A fitted model's guesses for materials that may not exist (not first-principles results)

Calculations on MnInF5 in Pbam with ML-r2SCAN+U yield a modulus of rigidity (G) of 29.3 GPa.
With ML-RPBE, we obtain for a (102) slab of Fe2ReAu in P4/mmm, No. 123 an OH adsorption energy (RPBE) of -0.59 eV.